Surrogate-model predictions

Task: estimate the ML-predicted r2SCAN+rVV10 result for Fm-3m Cu(100) on I4/mmm Tb2O2Te(103) (remark: this method failed a lab check: work of separation).
Answer: W_sep 1.46 J m-2

Q: What does ML-predicted r2SCAN+rVV10 give for the cubic NdMg2(100)/cubic InP(100) interface (remark: this method failed a lab check: work of separation)?
A: The W_sep is 2.84 J m-2.

Task: estimate the ML-predicted r2SCAN+rVV10 result for SrHfO3(001) with a Pd(001) overlayer (remark: this method failed a lab check: a work of adhesion's change between two substrates).
Answer: W_sep 1.5 J m-2

Q: What does ML-predicted r2SCAN+rVV10 give for Fm-3m Cs2TeCl6(110) on C2/m As2Te3(001)?
A: The W_sep is 0.22 J m-2.

Task: estimate the ML-predicted r2SCAN+rVV10 result for the orthorhombic SrNbO3(101)/cubic Fe3O4(100) interface.
Answer: W_sep 2.89 J m-2

Q: What does ML-predicted r2SCAN+rVV10 give for the trigonal Er2O2Se(0001)/orthorhombic GeS(100) interface?
A: The W_sep is 0.45 J m-2.

Task: estimate the ML-predicted r2SCAN+rVV10 result for the tetragonal Zr2Si(001)/orthorhombic V2B3(010) interface.
Answer: W_sep 5.32 J m-2

Task: estimate the ML-predicted r2SCAN+rVV10 result for the cubic CoSi2(110)/cubic LuIr2(111) interface.
Answer: W_sep 4.31 J m-2

Q: What does ML-predicted r2SCAN+rVV10 give for the cubic ZrRu(100)/W(110) (Im-3m) interface?
A: The W_sep is 5.4 J m-2.

Task: estimate the ML-predicted r2SCAN+rVV10 result for YF3(010) with a Pb(111) overlayer (remark: this method failed a lab check: a work of adhesion's change between two substrates).
Answer: W_sep 0.26 J m-2

Q: What does ML-predicted r2SCAN+rVV10 give for the hexagonal Nb3S4(11-20)/cubic V3Ge(111) interface?
A: The W_sep is 2.53 J m-2.

Q: What does ML-predicted r2SCAN+rVV10 give for Mo-ended MoB2(0001) with a Fe(110) overlayer (remark: this method has passed no lab check, and failed one on pairs that react)?
A: The W_sep is 5.14 J m-2.

Task: estimate the ML-predicted r2SCAN+rVV10 result for the cubic TaN(100)/tetragonal TaRu(111) interface.
Answer: W_sep 3.6 J m-2

Q: What does ML-predicted r2SCAN+rVV10 give for the cubic CoAl(100)/cubic InAs(110) interface (remark: this method failed a lab check: work of separation)?
A: The W_sep is 3.07 J m-2.

Q: What does ML-predicted r2SCAN+rVV10 give for the cubic BAs(100)/cubic YPtSb(100) interface?
A: The W_sep is 1.75 J m-2.

Task: estimate the ML-predicted r2SCAN+rVV10 result for the trigonal Ag2F(01-11)/cubic ZnTe(110) interface (remark: this method failed a lab check: work of separation).
Answer: W_sep 0.89 J m-2